Calculated results with some random noise added

[approximate HSE06] bulk 2H-MoS2, single Se atom replacing S as a nearest neighbour of one Ti atom in place of a host Mo atom: Fermi-level-dependent binding energy at mid-gap = -0.25 eV